- C12N2Br2Cl8 (space group P21/c): ML-r²SCAN+rVV10 electron effective mass 4.0 m_e
- Al with Ca in solid solution (650 K): ML-r²SCAN free energy of segregation to grain boundaries -1.08 eV